Compound	Symmetry	Case	Theory	Remark	Formation energy with Fermi level in mid gap [eV]
Ba8Al10O5(BO3)12	P-1	K incorporated on the Ba sublattice, at the chemical potential limit most favorable to the defect	ML-r2SCAN with HSE06 band edges	further charges may be stable	-0.18